HfVN₃ (C2/c), temperature: 300 / ML-r2SCAN / r2SCAN-BTE orientationally averaged lattice thermal conductivity at 300 K in the isotopically pure limit: 6.0 W/(m·K)
TlBa₂NbO₆ (Fm-3m), at T = 300 K / ML-r²SCAN+U / κ_lat without phonon-isotope scattering: 3.02 W/(m·K)
Mg₂CeCl₆ (Immm), at T = 300 K / ML-r²SCAN+U / κ_lat without phonon-isotope scattering: 1.88 W/(m·K)
Li2CeS3 (C2/c) / ML-r²SCAN+rVV10 / r2SCAN-BTE orientationally averaged lattice thermal conductivity at 300 K in the isotopically pure limit: 1.58 W/(m·K)